Surrogate-model predictions for known or invented materials (not first-principles results).

In0.125Al0.875As0.125P0.875/GaP0.125As0.875, coherently strained to (001)-oriented GaAs
functional: ML-HSE06+SOC
remark: this method failed a lab check
electron barrier from the first layer into the second: 0.23 eV

InP/Al0.25In0.75As, coherently strained to (001)-oriented In0.375Al0.625As
functional: ML-HSE06+SOC
remark: this method failed a lab check
electron barrier from the first layer into the second: -0.11 eV